Estimated by a model fitted to DFT

{"compound": "I4/mmm Ca4As2O(101) covered by Pa-3 palladium diarsenide (100)", "method": "surrogate r2SCAN+rVV10", "remark": "this method failed a lab check: work of separation", "ideal work of separation (W_sep) [J m-2]": 1.22}
{"compound": "I41md NbP(101) on Cmcm CaSO4(100)", "method": "surrogate r2SCAN+rVV10", "remark": "this method failed a lab check: work of separation", "ideal work of separation (W_sep) [J m-2]": 0.86}
{"compound": "Pm-3m ScPt3(110) on Cmcm ScGe2(021)", "method": "surrogate r2SCAN+rVV10", "ideal work of separation (W_sep) [J m-2]": 3.75}
{"compound": "orthorhombic perovskite-type yttrium orthoaluminate (010) with an iron(110) overlayer", "method": "surrogate r2SCAN+rVV10", "remark": "this method failed a lab check: a work of adhesion's change between two substrates", "separation work [J m-2]": 2.34}
{"compound": "Ce(111) on TaN(110) (rock salt structure)", "method": "surrogate r2SCAN+rVV10", "remark": "this method has passed no lab check, and failed one on pairs that react", "separation work [J m-2]": 3.88}
{"compound": "lithiophosphate-type lithium phosphate (110) with a CuZn(110) overlayer", "method": "surrogate r2SCAN+rVV10", "remark": "this method failed a lab check: a work of adhesion's change between two substrates", "separation work [J m-2]": 0.48}
{"compound": "Pm-3m YPd3(100) on F-43m CuBr(110)", "method": "surrogate r2SCAN+rVV10", "remark": "this method failed a lab check: work of separation", "ideal work of separation (W_sep) [J m-2]": 1.55}
{"compound": "F-43m indium phosphide (100) covered by Fdd2 Sr3P4(100)", "method": "surrogate r2SCAN+rVV10", "ideal work of separation (W_sep) [J m-2]": 1.65}
{"compound": "P63/mmc PdTe(10-10) on Pm-3m NdCd(100)", "method": "surrogate r2SCAN+rVV10", "ideal work of separation (W_sep) [J m-2]": 2.64}
{"compound": "P4_2/mnm V8N(110) covered by Fm-3m Co2FeAl(110)", "method": "surrogate r2SCAN+rVV10", "ideal work of separation (W_sep) [J m-2]": 4.5}
{"compound": "F-43m indium antimonide (110) covered by Pm-3m SrMg(110)", "method": "surrogate r2SCAN+rVV10", "remark": "this method failed a lab check: work of separation", "ideal work of separation (W_sep) [J m-2]": 1.31}
{"compound": "Sn(100) on Sc-ended ScB2(11−21) (aluminium diboride structure)", "method": "surrogate r2SCAN+rVV10", "remark": "this method has passed no lab check, and failed one on pairs that react", "separation work [J m-2]": 1.71}